Rough figures, taken from calculations and perturbed at random.

Here the metastable charge-state transition level (0/−) referenced to the VBM for a vacancy on the gallium sublattice (V(Ga)) in monoclinic gallium oxide (remark: v_Ga can rearrange into a lower defect) is given by approximate PBE0 as about 1.46 eV.
Turning to Sb2Te3 on PtSTe, the approximate r²SCAN+rVV10 with HSE06 band edges conduction band offset ΔE_c (positive if lower in PtSTe) amounts to -0.68 eV.
Applied to Y on Zr's site next to a vacancy of O in monoclinic ZrO2 (P21/c), approximate r²SCAN gives the relative energy of the most stable configuration found at 5.02 Å separation (q = +1, closest pair set to zero) as about 0.56 eV.
Approximate HSE06 | Sn on Si's site next to interstitial F in α-quartz SiO2 (P3221) (remark: Sn_Si–F_i can rearrange into a lower defect; F_i can rearrange into a lower defect) | association energy for neutral defects (energy released on pairing) | -0.20 eV
What does approximate HSE06 give for the 3D migration barrier of tin interstitial migration in ordered zinc-blende Si0.5Ge0.5 (q = 0)? 1.24 eV.
